Crystal; Symmetry; Method; Result
monolayer MoSi2N4 on Ir(111); -; ML-r2SCAN+rVV10; energy per unit area to separate the interface into unrelaxed slabs 0.5 J/m^2
tetragonal ordered Hf0.5Ti0.5CoCuAl; P4/mmm, tetragonal; ML-DFT-r2SCAN; bulk modulus K 153 GPa